Machine-learning estimates for materials that may not exist (not simulated directly).

Calculations on Mo₃OCl₁₁ [Pc, no. 7] with ML-r2SCAN+U+rVV10 yield an energy separation to the next conduction band of the same spin of 0.01 eV.
Calculations on P₈H₁₆I₂O₄U [P1̄, no. 2] with ML-r2SCAN+rVV10 yield an energy separation to the next conduction band of the same spin of 0.03 eV.